Estimates for ideal, clean interfaces

Crystal	Functional	Ideal work of separation [J m-2]
BaBiO₃ (010)/CrSi₂ (101̄0) interface	surrogate r²SCAN+rVV10	3.28
Ni₃C (101̄4)/Ta₃Al₂C (100) interface	surrogate r²SCAN+rVV10	5.1
P63/mmc Nb2AlC(0001) on P63/mmc WB2(0001)	surrogate r²SCAN+rVV10	6.52
Cs₂SnCl₆ (111)/cubic ZnS (111)B interface	surrogate r²SCAN+rVV10	0.45